{"formula": "amorphous Ge20Se36Te44", "xc": "ML-r²SCAN", "remark": "a learned potential made the glass", "total dielectric constant (electronic + ionic)": 16.0}
{"formula": "amorphous Hf34In33Sn23Te10 oxide", "xc": "ML-r²SCAN", "remark": "a learned potential made the glass", "total dielectric constant (electronic + ionic)": 16.7}
{"formula": "45.2HfO2–41.8SiO2–7.9Lu2O3–5.1Al2O3 glass (mol%)", "xc": "ML-r²SCAN", "remark": "a learned potential made the glass", "total dielectric constant (electronic + ionic)": 10.5}
{"formula": "Hf0.59Si0.34Zr0.07O0.8N0.8 glass", "xc": "ML-r²SCAN", "remark": "a learned potential made the glass", "total dielectric constant (electronic + ionic)": 18.0}
{"formula": "Ge44Si10S42Te4 glass", "xc": "ML-r²SCAN", "remark": "a learned potential made the glass", "total dielectric constant (electronic + ionic)": 15.8}
{"formula": "amorphous Bi42Ta38N20 oxide", "xc": "ML-r²SCAN", "remark": "a learned potential made the glass", "total dielectric constant (electronic + ionic)": 24.1}
{"formula": "amorphous Si62B36Co2 oxynitride with 25% N", "xc": "ML-r²SCAN", "remark": "a learned potential made the glass", "total dielectric constant (electronic + ionic)": 4.50}
{"formula": "90.1ZrO2–9.9Al2O3 glass (mol%)", "xc": "ML-r²SCAN", "remark": "a learned potential made the glass", "total dielectric constant (electronic + ionic)": 21.4}
{"formula": "amorphous Si50Zr27Mg19Y4 oxide", "xc": "ML-r²SCAN", "remark": "a learned potential made the glass", "total dielectric constant (electronic + ionic)": 9.5}
{"formula": "Si0.88Ba0.07B0.05O0.836N0.712 glass", "xc": "ML-r²SCAN", "remark": "a learned potential made the glass", "total dielectric constant (electronic + ionic)": 6.72}
{"formula": "42.3ZrO2–19.9Sc2O3–29.5TiO2–8.3La2O3 glass (mol%)", "xc": "ML-r²SCAN", "remark": "a learned potential made the glass", "total dielectric constant (electronic + ionic)": 24.0}
{"formula": "64.2HfO2–32.1ZnO–3.6In2O3 glass (mol%)", "xc": "ML-r²SCAN", "remark": "a learned potential made the glass", "total dielectric constant (electronic + ionic)": 18.0}